{"formula": "monoclinic Y4Al2P(100) surface", "sg": "C2/m", "xc": "an ML model of the study of adsorption in HSE06 (starting from r2SCAN's structures)", "Ead of O using HSE06 [eV]": -3.0}
{"formula": "orthorhombic CuRuO4(130) surface", "sg": "Cmcm", "xc": "ML-RPBE", "DFT-RPBE adsorption energy E_ads of H [eV]": -1.2}